ML-estimated linear thermal expansivity of Cr2ZnFe3Bi12S25 at 300 K: 12.0 10⁻⁶/K
ML-estimated linear thermal expansivity of Cr0.63Ni0.37O2 at 300 K: 12.6 10⁻⁶/K
ML-estimated linear thermal expansivity of Ti2ZnN at 300 K: 8.2 10⁻⁶/K